Estimated by a model fitted to DFT

monoclinic zirconia, V_Zr-mediated B_Zr diffusion, -5 charge state by surrogate r²SCAN → migration barrier 2.37 eV